ML estimates for known or invented materials (not calculations):

We ran ML-r²SCAN+U on Ni2PtF6 in P-31m, trigonal (300 K) and found that its isotopically pure lattice thermal conductivity is 8.8 W/(m K).